Estimates, from a fitted model

# ML-estimated Vickers hardness H_V [gigapascals]; ML-estimated average atomic volume [Å³]
La3Ga5O12: 10.2, 13.28
K3NaFeBr4.8Cl1.2 (R-3c): 0.69, 29.7
CuNiS2: 2.03, 16.15
PdSn0.39Sb2Te0.61: 3.36, 24.8
Hf2Be17 (R-3m): 13.2, 9.35
ScB6: 26.1, 9.16
TmCoGe2 (Cmcm): 4.09, 17.06
MnCoNiPt: 2.45, 12.83
Zr3SiO8: 13.1, 10.82
In4As7: 3.27, 24.8
Mo0.6Ti0.4Si2.067: 12.3, 13.64
HoGaRh3: 5.8, 16.04
HoCoAl: 5.6, 17.91
ReCoSi4: 13.0, 13.21
V3Sb4: 3.79, 19.82
IO3F: 1.92, 14.78